Calculated results with some random noise added

formula  system  method  result
cassiterite (SnO2)  substitutional Ta on the Sn sublattice paired with substitutional Zn on the Sn sublattice  approximate HSE06  binding energy of the complex formed via Ta_Sn(+1) + Zn_Sn(-1) → Ta_Sn–Zn_Sn(0) 0.95 eV
monoclinic ZrO2  F at a site normally held by O with F occupying one O site as its nearest neighbour  approximate HSE06  energy of the +2/+1 transition above the valence band top 4.43 eV